Rough figures, taken from calculations and perturbed at random

An extra, interstitial H atom beside a Zn vacancy in ZnTe in F-43m was studied in approximate HSE06, where its binding energy (positive if they attract) (between neutral defects) equals 2.71 eV.
Within approximate HSE06, an Al_Ga substitution paired with zirconium at a gallium site in β-Ga2O3 is found to have a neutral complex dissociation energy of 0.09 eV.